formula  space group  functional  remark  E<sub>g</sub> (r2SCAN+SOC) [eV]
Nd<sub>15</sub>P<sub>3</sub>Br<sub>12</sub>N<sub>2</sub>Cl<sub>18</sub>  #2  ML-r2SCAN + SOC  4f levels left out  2.34
C<sub>4</sub>H<sub>6</sub>ClLiN<sub>2</sub>  #29  ML-r2SCAN + SOC  -  5.33
Mo<sub>2</sub>InCsO<sub>8</sub>  #164  ML-r2SCAN + SOC  -  4.65
Ba3SnTe4  Fmmm  ML-r2SCAN + SOC  -  1.61
C<sub>32</sub>H<sub>28</sub>CaO<sub>14</sub>PbSe<sub>4</sub>  #12  ML-r2SCAN + SOC  -  2.47
SnSrP<sub>2</sub>  #122  ML-r2SCAN + SOC  -  1.41
In<sub>2</sub>AlMgSbO<sub>8</sub>  #146  ML-r2SCAN + SOC  -  2.80
Cs2SrThS4  P2/m  ML-r2SCAN + SOC  -  2.52